# Properties predicted by machine learning for real and hypothetical materials (not simulated directly)

With ML-r2SCAN+rVV10 with HSE06 band edges, we obtain for a substitutional La impurity at the Hg site in ordered Mg0.25Hg0.5Cd0.25Te (space group I-42m) (in the growth that favours it most) (remark: further charges may be stable) a formation energy E_f of the defect with charge +1 for a Fermi level at the top of the valence band of 0.71 eV. With ML-r2SCAN+rVV10 with HSE06 band edges, we obtain for a substitutional In impurity at the Mg site in ordered MgTe0.8S0.2 (space group Imm2) (in the growth that favours it most) (remark: further charges may be stable) a formation energy E_f of the defect with charge +1 for a Fermi level at the top of the valence band of -1.26 eV. Calculations on a substitutional Br impurity at the Se site in PSSe3Y (space group P-1) (in the growth that favours it most) with ML-r2SCAN+rVV10 with HSE06 band edges (remark: further charges may be stable) yield a formation energy E_f of the defect with charge +1 for a Fermi level at the top of the valence band of 0.04 eV. Calculations on Y on La's site in LaVO4 (space group I41/amd) (in the growth that favours it most) with ML-r2SCAN with HSE06 band edges (remark: further charges may be stable) yield a formation energy E_f of the defect with charge +1 for a Fermi level at the top of the valence band of -0.58 eV. Calculations on a substitutional Fe impurity at the Cu site in AlCuSe4Zn2 (space group I-42m) (in the growth that favours it most) with ML-r2SCAN with HSE06 band edges (remark: further charges may be stable) yield a formation energy E_f of the defect with charge +1 for a Fermi level at the top of the valence band of -0.61 eV. Calculations on La vacancy in LaTb2B3O9 (space group C2/m) (in the growth that favours it most) with ML-r2SCAN with HSE06 band edges (remark: further charges may be stable) yield a formation energy E_f of the defect with charge +1 for a Fermi level at the top of the valence band of 4.89 eV. With ML-r2SCAN+rVV10 with HSE06 band edges, we obtain for a substitutional Se impurity at the Te site in HgMg2Te3 (space group Cc) (in the growth that favours it most) (remark: further charges may be stable) a formation energy E_f of the defect with charge +1 for a Fermi level at the top of the valence band of 0.46 eV. Calculations on a substitutional Al impurity at the Zn site in GeP2Zn (space group I-42d) (in the growth that favours it most) with ML-r2SCAN with HSE06 band edges (remark: further charges may be stable) yield a formation energy E_f of the defect with charge +1 for a Fermi level at the top of the valence band of -0.59 eV. Calculations on O on Sb's site in Ba5Sb4 (space group Cmce) (in the growth that favours it most) with ML-r2SCAN+rVV10 with HSE06 band edges (remark: further charges may be stable) yield a formation energy E_f of the defect with charge +1 for a Fermi level at the top of the valence band of 1.53 eV. With ML-r2SCAN+rVV10 with HSE06 band edges, we obtain for a substitutional Au impurity at the S site in S3Sr2Zn (space group Pnma) (in the growth that favours it most) (remark: further charges may be stable) a formation energy E_f of the defect with charge +1 for a Fermi level at the top of the valence band of 0.26 eV. With ML-r2SCAN with HSE06 band edges, we obtain for a substitutional Si impurity at the P site in CdP2 (space group P4_32_12) (in the growth that favours it most) (remark: further charges may be stable) a formation energy E_f of the defect with charge +1 for a Fermi level at the top of the valence band of 1.37 eV. With ML-r2SCAN with HSE06 band edges, we obtain for a substitutional Au impurity at the O site in MgO3S (space group Pnma) (in the growth that favours it most) (remark: further charges may be stable) a formation energy E_f of the defect with charge +1 for a Fermi level at the top of the valence band of 2.16 eV. Calculations on a substitutional Si impurity at the Ga site in Bi3Ga9Sc6Te30Y2 (space group Fdd2) (in the growth that favours it most) with ML-r2SCAN+rVV10 with HSE06 band edges (remark: further charges may be stable) yield a formation energy E_f of the defect with charge +1 for a Fermi level at the top of the valence band of -0.16 eV. With ML-r2SCAN with HSE06 band edges, we obtain for a substitutional O impurity at the P site in ordered ZnGeSb1.5P0.5 (space group C2) (in the growth that favours it most) (remark: further charges may be stable) a formation energy E_f of the defect with charge +1 for a Fermi level at the top of the valence band of 2.12 eV. With ML-r2SCAN with HSE06 band edges, we obtain for interstitial H in YBO2Se (space group Cmc21) (in the growth that favours it most) (remark: further charges may be stable) a formation energy E_f of the defect with charge +1 for a Fermi level at the top of the valence band of 0.51 eV. Calculations on a substitutional Al impurity at the Zn site in HO8P2RbZn2 (space group P-1) (in the growth that favours it most) with ML-r2SCAN with HSE06 band edges (remark: further charges may be stable) yield a formation energy E_f of the defect with charge +1 for a Fermi level at the top of the valence band of -2.58 eV. Calculations on a substitutional Sb impurity at the Ge site in GeO2 (space group P3_221) (in the growth that favours it most) with ML-r2SCAN with HSE06 band edges (remark: further charges may be stable) yield a formation energy E_f of the defect with charge +1 for a Fermi level at the top of the valence band of -2.09 eV. Calculations on Te on F's site in InB2O4F (space group P3m1) (in the growth that favours it most) with ML-r2SCAN with HSE06 band edges (remark: further charges may be stable) yield a formation energy E_f of the defect with charge +1 for a Fermi level at the top of the valence band of 0.68 eV. With ML-r2SCAN with HSE06 band edges, we obtain for a substitutional Cr impurity at the Nb site in Ca2LaNbO6 (space group Pc) (in the growth that favours it most) (remark: further charges may be stable) a formation energy E_f of the defect with charge +1 for a Fermi level at the top of the valence band of -0.94 eV. With ML-r2SCAN with HSE06 band edges, we obtain for H at an interstitial site in N2O3Si3 (space group Cmcm) (in the growth that favours it most) (remark: further charges may be stable) a formation energy E_f of the defect with charge +1 for a Fermi level at the top of the valence band of -1.38 eV. Calculations on the Hf vacancy in Hf3MnO8 (space group P-1) (in the growth that favours it most) with ML-r2SCAN with HSE06 band edges (remark: further charges may be stable) yield a formation energy E_f of the defect with charge +1 for a Fermi level at the top of the valence band of 5.33 eV. With ML-r2SCAN+rVV10 with HSE06 band edges, we obtain for a substitutional Br impurity at the S site in ordered MgTe0.25S0.75 (space group P-43m) (in the growth that favours it most) (remark: further charges may be stable) a formation energy E_f of the defect with charge +1 for a Fermi level at the top of the valence band of -1.86 eV. Calculations on H at an interstitial site in La2O7Si2 (space group C2/m) (in the growth that favours it most) with ML-r2SCAN with HSE06 band edges (remark: further charges may be stable) yield a formation energy E_f of the defect with charge +1 for a Fermi level at the top of the valence band of -2.05 eV. Calculations on interstitial Ag in AgBiTe2 (space group P-1) (in the growth that favours it most) with ML-r2SCAN with HSE06 band edges (remark: further charges may be stable) yield a formation energy E_f of the defect with charge +1 for a Fermi level at the top of the valence band of 0.05 eV.